ML-DFT-r2SCAN gives hexagonal La6Mg9Zr2Pd2Ru4 in P-6m2 a lowest plasmon excitation energy of 11.7 eV.

ML-DFT-r2SCAN gives orthorhombic Al2Rh3Ir3 in Pmmm a lowest plasmon excitation energy of 21.5 eV.

ML-DFT-r2SCAN gives Sc4Mg3Zn in R-3m a lowest plasmon excitation energy of 12.2 eV.

ML-DFT-r2SCAN gives Zr4Ge3Mo5 in P4mm a lowest plasmon excitation energy of 19.4 eV.

ML-DFT-r2SCAN gives Co7PtSi16 in Fm-3m a lowest plasmon excitation energy of 21.5 eV.

ML-DFT-r2SCAN gives orthorhombic La5ON4 in Immm a lowest plasmon excitation energy of 1.3 eV.

ML-DFT-r2SCAN predicts that tetragonal LaAg3Al in I4mm has a lowest plasmon excitation energy of 9.9 eV.

ML-DFT-r2SCAN gives tetragonal LaAu2In in P4/mmm a lowest plasmon excitation energy of 11.5 eV.

ML-DFT-r2SCAN gives orthorhombic CaTiCu2Ir in Immm a lowest plasmon excitation energy of 12.3 eV.

ML-DFT-r2SCAN predicts that monoclinic Ni4Au5Ga in C2/m has a lowest plasmon excitation energy of 14.9 eV.

ML-DFT-r2SCAN predicts that tetragonal YScPt2 in P4/mmm has a lowest plasmon excitation energy of 11.6 eV.

ML-DFT-r2SCAN gives monoclinic Pr6CO3N2 in C2/m a lowest plasmon excitation energy of 3.6 eV.

ML-DFT-r2SCAN gives trigonal Pt3GaGe5 in P3m1 a lowest plasmon excitation energy of 17.6 eV.

ML-DFT-r2SCAN gives SrCu3Si2 in P-4m2 a lowest plasmon excitation energy of 14.4 eV.

ML-r²SCAN+rVV10 predicts that Ca2HoScTe4 in P2/m has a lowest plasmon excitation energy of 8.5 eV.

ML-DFT-r2SCAN gives CaPt2Al2 in C2 a lowest plasmon excitation energy of 13.8 eV.

ML-DFT-r2SCAN predicts that orthorhombic Sr4AgZn3 in Pmm2 has a lowest plasmon excitation energy of 8.4 eV.

ML-DFT-r2SCAN gives triclinic Y3ScIn16Sn2 in P1 a lowest plasmon excitation energy of 12.0 eV.

ML-DFT-r2SCAN predicts that tetragonal Y4Ga4Ge2RuAu4 in P4mm has a lowest plasmon excitation energy of 13.9 eV.

ML-DFT-r2SCAN gives tetragonal La2RhSbC in P4/mmm a lowest plasmon excitation energy of 12.4 eV.

ML-DFT-r2SCAN gives monoclinic SrIrCo4 in P2/m a lowest plasmon excitation energy of 11.3 eV.

ML-DFT-r2SCAN predicts that tetragonal Ta6CrRu in I4/mmm has a lowest plasmon excitation energy of 23.1 eV.

ML-DFT-r2SCAN gives tetragonal YRuRhSi2 in I-4m2 a lowest plasmon excitation energy of 17.3 eV.

ML-DFT-r2SCAN gives orthorhombic Ta4Ir5Au in Pmmm a lowest plasmon excitation energy of 14.6 eV.

ML-DFT-r2SCAN predicts that rhombohedral ScV3Pd3Pt in R3m has a lowest plasmon excitation energy of 10.8 eV.

ML-r²SCAN+rVV10 gives monoclinic VNbS4 in P2/m a lowest plasmon excitation energy of 18.8 eV.

ML-DFT-r2SCAN predicts that rhombohedral Sr4Rh9Pr5 in R-3m has a lowest plasmon excitation energy of 10.1 eV.

ML-DFT-r2SCAN gives orthorhombic Al3Fe3BO2 in Cmcm a lowest plasmon excitation energy of 17.2 eV.

ML-DFT-r2SCAN gives rhombohedral AlCu2Zn2 in R-3m a lowest plasmon excitation energy of 14.4 eV.

ML-DFT-r2SCAN gives orthorhombic Ba4RhO in Cmcm a lowest plasmon excitation energy of 6.3 eV.

ML-DFT-r2SCAN predicts that CaZnAl2 in Cmcm has a lowest plasmon excitation energy of 12.9 eV.

ML-DFT-r2SCAN predicts that tetragonal Zn2Rh in I4/mmm has a lowest plasmon excitation energy of 13.7 eV.